Task: estimate the ML-r2SCAN+rVV10 result for LiCu₂Sb₁₂Te₇S₁₄ in R3m, #160.
Answer: bulk modulus B0 36.5 GPa

Q: What does ML-r2SCAN+U+rVV10 give for MnPd2F6 in P42/mnm?
A: The hole mass is 3.16 m_e.

Q: What does ML-r2SCAN give for the (110) surface of LiUO₂(BO₃) in P2₁/c, #14?
A: The VBM depth below vacuum is 7.09 eV.

Task: estimate the ML-r2SCAN result for (Zr,Ce)Ox-inserted amorphous SiO₂/HfO₂ (inserted cations: 75% Zr, 25% Ce) (remark: a learned potential made the glass; this method failed a lab check; the HfO2 is largely crystalline).
Answer: ΔVT -0.294 V

Q: What does ML-HSE06 give for Ca₃Th₃MnN₆ in R3m, #160?
A: The predicted bandgap energy is 0.00 eV.

Q: What does ML-r2SCAN+rVV10 give for GdTa₂BiO in P6̄m2, #187?
A: The ΔHf is -1.08 eV atom⁻¹.

Task: estimate the ML-PBEsol result for Ti3In2Co3S5 in R-3m.
Answer: bulk resistivity at room temperature 106 micro-ohm cm

Q: What does ML-r2SCAN+U give for Mn₆AlGaPb₂O₁₆ in P1̄, #2?
A: The hole mass is 4.6 m_e.

Task: estimate the ML-r2SCAN+rVV10 result for R3c BaB2O4(11-20) on Fd-3m YRh2(111), fit 3 (remark: this method failed a lab check).
Answer: work of separation W_sep 1.84 J/m^2

Q: What does ML-r2SCAN with HSE06 band edges give for substitutional Pt on the Mg site in kotoite (magnesium orthoborate) (optimal growth conditions for forming the defect) (remark: further charges may be stable)?
A: The formation energy with the Fermi level at midgap is 2.19 eV.

Q: What does ML-r2SCAN+rVV10 give for amorphous Hf57Al43 oxynitride with 53% N (remark: a learned potential made the glass)?
A: The formation energy relative to the pure elements is -2.43 eV atom⁻¹.

Task: estimate the ML-r2SCAN+rVV10 with HSE06 band edges result for Lu(0001) deposited on BaO₂(001) (remark: this method failed a lab check).
Answer: Schottky barrier to the conduction band 1.16 eV

Task: estimate the ML-r2SCAN+rVV10 with HSE06 band edges result for CuCrO₂(11̄02) deposited on CsO(011).
Answer: valence band discontinuity ΔEv (positive if higher in CuCrO₂) -1.50 eV

Q: What does ML-HSEsol give for Ca₂Y₃In₃Te₈ in R3̄m, #166?
A: The ε(0) is 21.4.

Q: What does ML-HSE06 give for substitutional Sr on the Al site in BaLaAlO₄ in P2₁2₁2₁, #19 (remark: further charges may be stable)?
A: The (0/-) charge transition level above the VBM is 1.24 eV.

Q: What does ML-r2SCAN give for Ta₄Ga₈SiGe in Cm, #8?
A: The bulk modulus B0 is 150 GPa.